Predictions of a model fitted to DFT for possibly hypothetical materials

monoclinic SnPtNi₄ in No. 12 was studied in ML-DFT (r2SCAN), where its ρλ product along the best axis equals 8.7 ×10⁻¹⁶ Ω m². Sr2Zn4In3Al in P3m1 was studied in ML-DFT (r2SCAN), where its ρλ product along the best axis equals 13.4 ×10⁻¹⁶ Ω m². SrMg5Cu2 in Immm was studied in ML-DFT (r2SCAN), where its ρλ product along the best axis equals 10.6 ×10⁻¹⁶ Ω m². Within ML-DFT (r2SCAN), monoclinic Sn₄AgRb in No. 12 is found to have a ρλ product along the best axis of 24.6 ×10⁻¹⁶ Ω m².